Predictions of a model fitted to DFT for known or invented materials.

Calculations on TiPdSn (P-62m) with ML-r²SCAN yield a predicted Eg (with SOC) of 0.00 eV. With ML-HSE, we obtain for Si7N (P-43m) a double refraction of 0.018. With ML-r²SCAN, we obtain for ZnAlON (Pmc2_1) a Froehlich coupling parameter of the electron polaron of 0.97. With ML-r²SCAN, we obtain for Ta3Cu6Pd2Rh10 (Cmm2) a fraction of incident sunlight absorbed by an opaque specimen of 36.2 %.